compound & symmetry & theory & elastic modulus c$_{13}$ [GPa] \\
\hline
La$_6$AgAu$_5$ & Immm & ML-r2SCAN & 59 \\
Ba$_3$GeTe$_2$ & Immm & ML-r2SCAN+rVV10 & 21 \\
MoAlP & I4mm & ML-r2SCAN & 94 \\
Bi$_2$Nb$_3$H$_9$ & C2/m & ML-r2SCAN & 38 \\